AlGaAs2 (110) covered by TaNi2 by ML-r2SCAN with HSE06 band edges (remark: this method failed a lab check) → electron barrier 0.8 eV
Na8Li12H2I3Br10Cl5 in C2/c, #15 by ML-r2SCAN+rVV10 → hole mass 4 m_e
Hg3W4S8 in R3m by ML-DFT (r2SCAN) → electronic permittivity by r2SCAN 11
Si (110) covered by HfGa2, with interfacial Al by ML-DFT (r2SCAN) → interface energy 0.8 J/m²
NaBaPSe3 in R-3 by ML-r2SCAN+rVV10 → hole mass 2.4 m_e
CaHfO3 (calcium hafnate) in Pnma, #62, Co at an interstitial site (Co_i) by an ML model of the study of a defect (r2SCAN, against HSE06's band edges) (remark: further charges may be stable) → defect's formation energy in mid-gap, under the growth that favours it 3.1 eV
Si–B–N glass (45 at.% Si, 31 at.% B and 24 at.% N, mass density 2.087 g cm⁻³) by ML-r2SCAN+rVV10 (remark: a learned potential made the glass) → formation energy -0.2 eV/atom
Mg2Ag3In intermetallic in Cmmm, #65, Ag diffusion via vacancies, path: the easiest by ML-r2SCAN on a learned potential's paths → migration barrier 0.7 eV
diamond (001) covered by Rh2Ge by ML-r2SCAN with HSE06 band edges (remark: this method failed a lab check) → electron barrier 4.5 eV
amorphous Zr55B37Y8 by ML-DFT (r2SCAN) (remark: a learned potential made the glass) → density 5.8 g/cm³
O-terminated diamond (111) covered by Ni2Ga3 by ML-DFT (r2SCAN) → interface energy -3.1 J/m²
rubidium bismuth cadmium telluride (RbBiCdTe3) in Cmcm, #63, (130) surface plane by ML-DFT (r2SCAN) → ionization energy 4.8 eV
zinc magnesium sulfide (ZnMg3S4) in R3m, #160, antisite S on the Zn sublattice (S_Zn) by ML-hybrid DFT (HSE06) (remark: further charges may be stable) → transition level above valence band (+1/0) 0.9 eV
La3Mg7Ga4 intermetallic in C2/m, #12, (112) surface plane by an ML model of the study of adsorption in HSE06 (starting from r2SCAN's structures) → adsorption energy of H by HSE06 -0.8 eV
zirconium titanium oxide (Zr2TiO6) in Pc, #7, (010) surface plane, from the bulk band edges by ML-hybrid DFT (HSE06) → ionization energy 8.4 eV
scandium aluminum nitride (ScAl7N8) in Cm, #8, antisite Al on the N sublattice (Al_N) by ML-hybrid DFT (HSE06) (remark: further charges may be stable) → transition level above valence band (0/-1) 4.1 eV
BaAg(CO3)2 in C2/c, #15 by ML-hybrid DFT (HSE06) → electronic permittivity 4.8
Be2Si2As3P in C2, #5, C on the P site (C_P) by ML-hybrid DFT (HSE06) (remark: further charges may be stable) → transition level above valence band (0/-1) 0.1 eV
RbTlCr2P4S14 in P1 by ML-DFT (r2SCAN) → predicted band gap 1.1 eV
BaMgAs2O7 in P2_1/c, #14, (10-4) surface plane by ML-DFT (r2SCAN) → ionization energy 7.0 eV
ZnTe (110) covered by VN by ML-DFT (r2SCAN) → interface energy 1.0 J/m²
MgZnO2 in Pnma, (102) surface, from the bulk band edges by ML-hybrid DFT (HSE06) → ionization energy 6.3 eV
BiBO3 (bismuth orthoborate) in I222, #23 by ML-DFT (r2SCAN) (remark: without LO-TO splitting) → highest zone-center phonon frequency 1247 cm-1
NaMgAlAs2 in P2/m by ML-DFT (r2SCAN) → mean lattice thermal conductivity with one isotope of each element at 300 K by the Boltzmann equation in r2SCAN 3.2 W/(m K)